Zr3Ti11Ge6C (space group R-3); ML-DFT (r2SCAN); shear modulus μ: 80 GPa